Surrogate-model predictions

NiAl(110) on In2O3(110) (bixbyite structure)
functional: ML-estimated r²SCAN+rVV10
remark: this method failed a lab check: a work of adhesion's change between two substrates
work of separation: 1.93 J/m²

K2Pt (111) on 6H SiC (0001)A
functional: ML-estimated r²SCAN+rVV10
work of separation: 1.76 J/m²

Sc5Si3 (0001) on Pt2B (0001)
functional: ML-estimated r²SCAN+rVV10
work of separation: 3.75 J/m²

CoSn (10-10) on NbSe2 (0001)
functional: ML-estimated r²SCAN+rVV10
work of separation: 1.3 J/m²

P42/mnm RuO2(100) on Fd-3m TiW(100) [bcc (100)]
functional: ML-estimated r²SCAN+rVV10
work of separation: 5.56 J/m²

Cu (111) on zinc-blende BN (110)
functional: ML-estimated r²SCAN+rVV10
remark: this method failed a lab check: work of separation
work of separation: 1.18 J/m²

CoSn (0001) on Ni3C (10-14)
functional: ML-estimated r²SCAN+rVV10
work of separation: 4.18 J/m²

BaO (100) on SrO (100)
functional: ML-estimated r²SCAN+rVV10
work of separation: 0.55 J/m²

I4/mmm Mn2Au(001) on P3221 SiO2(01-11)
functional: ML-estimated r²SCAN+rVV10
remark: this method failed a lab check: work of separation
work of separation: 2.07 J/m²

Fm-3m Au(100) on Fm-3m Pd(110)
functional: ML-estimated r²SCAN+rVV10
work of separation: 2.99 J/m²

Zr2Se (110) on ZrGe (001)
functional: ML-estimated r²SCAN+rVV10
work of separation: 2.46 J/m²

cubic TaN (100) on Y2Ti2O7 (100)
functional: ML-estimated r²SCAN+rVV10
remark: this method failed a lab check: work of separation
work of separation: 1.72 J/m²

I4/mmm NbPd3(001) on P21/c LaTaO4(100)
functional: ML-estimated r²SCAN+rVV10
remark: this method failed a lab check: work of separation
work of separation: 1.79 J/m²

TiAlN2 (110) [rock salt (100)] on Co2AlSi2 (01-11)
functional: ML-estimated r²SCAN+rVV10
work of separation: 1.62 J/m²

rhombohedral LaAlO3 (10-11) on HfS2 (0001)
functional: ML-estimated r²SCAN+rVV10
work of separation: 0.29 J/m²

Er (0001) on SrMg2N2 (10-11)
functional: ML-estimated r²SCAN+rVV10
remark: this method failed a lab check: work of separation
work of separation: 1.54 J/m²

Be (0001) on Os (10-11)
functional: ML-estimated r²SCAN+rVV10
work of separation: 5.29 J/m²

Nb (110) on CaZrO3 (001)
functional: ML-estimated r²SCAN+rVV10
remark: this method failed a lab check: work of separation
work of separation: 2.09 J/m²

Fm-3m Pb(100) on R-3m BaNiF6(10-10)
functional: ML-estimated r²SCAN+rVV10
remark: this method failed a lab check: work of separation
work of separation: 1.52 J/m²

Fm-3m KCl(110) on Fm-3m Xe(111)
functional: ML-estimated r²SCAN+rVV10
work of separation: 0.12 J/m²

TiAl (110) on LaSn3 (110)
functional: ML-estimated r²SCAN+rVV10
work of separation: 1.9 J/m²

Pm-3m ScAl3(110) on Pm-3m RbAu(110)
functional: ML-estimated r²SCAN+rVV10
remark: this method failed a lab check: work of separation
work of separation: 1.34 J/m²

Zr3Si (100) on BaO2 (001)
functional: ML-estimated r²SCAN+rVV10
remark: this method failed a lab check: work of separation
work of separation: 6.79 J/m²

CsO (011) on BaAgP (11-20)
functional: ML-estimated r²SCAN+rVV10
work of separation: 0.34 J/m²

LaScO3 (010) covered by CuAu (101)
functional: ML-estimated r²SCAN+rVV10
remark: this method failed a lab check: a work of adhesion's change between two substrates
work of separation: 1.17 J/m²

P63/mmc Cd(10-10) on Cmcm TaB(111)
functional: ML-estimated r²SCAN+rVV10
work of separation: 2.32 J/m²

Ni3S2 (21-31) on LaCuOS (101)
functional: ML-estimated r²SCAN+rVV10
remark: this method failed a lab check: work of separation
work of separation: 1.11 J/m²

Li (100) on LaMg2 (110)
functional: ML-estimated r²SCAN+rVV10
work of separation: 1.28 J/m²

Ag2F (10-10) on InSb (100)
functional: ML-estimated r²SCAN+rVV10
remark: this method failed a lab check: work of separation
work of separation: 1.13 J/m²

Ni3Sn4 (20-1) on Zr2Se (100)
functional: ML-estimated r²SCAN+rVV10
work of separation: 1.86 J/m²

C2/m Sc2Si2O7(010) on P-3m1 BaMg2Sb2(0001)
functional: ML-estimated r²SCAN+rVV10
work of separation: 1.55 J/m²

Ti3SiC2 (0001) on Ti2AlN (0001)
functional: ML-estimated r²SCAN+rVV10
work of separation: 5.98 J/m²